Estimated by a model fitted to DFT

ML-predicted HSE06 run on monoclinic ZrO2, complex of Ti substituting for Zr and B occupying one Zr site at nearest-neighbour separation finished: stabilization energy of the pair in B_Zr(+1) + Ti_Zr(0) → B_Zr–Ti_Zr(+1) = 0.42 eV